Surrogate-model predictions

TaB<sub>2</sub>(0001) deposited on TiAl<sub>3</sub>(001)
functional: estimated r2SCAN+rVV10
W<sub>sep</sub>: 5.07 J m-2

TaN(11-20) (P-62m) deposited on CaAg(010)
functional: estimated r2SCAN+rVV10
W<sub>sep</sub>: 1.9 J m-2

In(001) deposited on monoclinic BiVO<sub>4</sub>(010)
functional: estimated r2SCAN+rVV10
remark: this method failed a lab check: work of separation
W<sub>sep</sub>: 0.66 J m-2

Fm-3m ZrB12(110) on Fd-3m Ca2Nb2O7(110)
functional: estimated r2SCAN+rVV10
remark: this method failed a lab check: work of separation
W<sub>sep</sub>: 1.46 J m-2

ZrSi(111) deposited on Pd<sub>7</sub>Se<sub>4</sub>(010)
functional: estimated r2SCAN+rVV10
W<sub>sep</sub>: 2.67 J m-2

Fm-3m LaH2(110) on Fm-3m CeO2(111)
functional: estimated r2SCAN+rVV10
remark: this method failed a lab check: work of separation
W<sub>sep</sub>: 1.79 J m-2

Ca3PN(100) (Pm-3m)/BaNiO3(11-20) (P6_3/mmc)
functional: estimated r2SCAN+rVV10
W<sub>sep</sub>: 1.76 J m-2

Fm-3m Al(110) on P6/mmm ThNi2(0001)
functional: estimated r2SCAN+rVV10
W<sub>sep</sub>: 3.8 J m-2